Estimates, from a fitted model

ML-estimated bandgap [eV]
SbGaSe₄Cu₄ 1.17
Ca0.02Bi1.98S3 1.25
AlCu₃PO₇ 2.84
NiPbSe₃ 0.42
CsYbSiS₄ 2.52
Sc₀.₂₈Al₀.₇₂N 4.94
Cs₂AgBF₆ 5.19
NbCuS₃ 1.07